Surrogate-model predictions

HfZrO4 (Pc), As on Hf's site next to Ta on Zr's site, an ordered alloy / surrogate HSE06 hybrid DFT / binding energy for (As(Hf)-Ta(Zr))^{-2} formed from As(Hf)^{-3} + Ta(Zr)^{+1} (isolated defects minus complex) 0.73 eV